Predictions of a model fitted to DFT for possibly hypothetical materials (not first-principles results):

ZnC5Sn [P4/mmm] by ML-r2SCAN meta-GGA -> Poisson ratio 0.278